Within ML-DFT-r2SCAN, Yb3Pr5Er2S15 (space group Cc) is found to have a shear modulus of 36.0 GPa.
Within ML-DFT-PBEsol, tetragonal Ni5Ga2Sn (space group I4/mmm, No. 139) is found to have a shear modulus of 68 GPa.
orthorhombic PbTiGe4O12 (space group Cmc2_1, No. 36) was studied in ML-r2SCAN+rVV10, where its shear modulus equals 113 GPa.
monoclinic Ag2ZnSnSeS3 (space group Cm, No. 8) was studied in ML-r2SCAN+rVV10, where its shear modulus equals 16.2 GPa.
Within ML-r2SCAN+rVV10, trigonal CdBiCo (space group P3m1, No. 156) is found to have a shear modulus of 19.2 GPa.
orthorhombic Co2BC (space group Amm2, No. 38) was studied in ML-DFT-r2SCAN, where its shear modulus equals 116 GPa.
trigonal Ca4La8MgAs9Rh12 (space group P3m1, No. 156) was studied in ML-DFT-r2SCAN, where its shear modulus equals 34.8 GPa.
Within ML-DFT-r2SCAN, rhombohedral Tl3Nb4O12 (space group R-3m, No. 166) is found to have a shear modulus of 70 GPa.